At the ML-r2SCAN+U level, Bi1 Cd1 O5 Zn1 (space group P21/c, no. 14) shows a valence-band hole effective mass of 6.6 mₑ.
According to ML-r²SCAN, Ca1 Lu1 O5 V1 (space group P21/c, no. 14) has a CBM effective mass of 6.0 mₑ.
At the ML-r²SCAN level, Ba3RuO5 (space group C2221) shows a modulus of rigidity of 38.6 GPa.
At the ML-r²SCAN level, amorphous Ta62Sb24Sr14 oxynitride with 12% N (remark: a learned potential made the glass) shows an estimated E_g including tail states of 3.00 eV.
According to ML-r2SCAN with HSE06 band edges, the Nb(W) defect in alpha-La2W2O9 (remark: further charges may be stable) has a (−1/0) CTL above the VBM of 0.95 eV.
At the ML-r2SCAN+rVV10 with HSE06 band edges level, Tm on K's site in K2AuP (space group Cmcm) (in the growth that favours it most) (remark: further charges may be stable) shows a formation energy for E_F in the middle of the band gap of 1.85 eV.
At the ML-r2SCAN+rVV10 with HSE06 band edges level, the Sc(Ga) defect in Ga1 P1 Si1 Sr2 (space group P21/m, no. 11) (in the growth regime where the defect forms most readily) (remark: further charges may be stable) shows a formation energy for E_F in the middle of the band gap of 1.77 eV.
According to ML-r2SCAN+U, Cu1 Nb2 O8 Pb1 (space group Cmmm, no. 65) has a valence-band hole effective mass of 2.75 mₑ.